# Output of a DFT surrogate for possibly hypothetical materials (not calculations)

Task: estimate the ML-r2SCAN + spin-orbit coupling result for rubidium iron gold oxide (RbFe4AuO8) (Cmmm).
Answer: linear spin-splitting coefficient of the conduction band 0.000 eV Å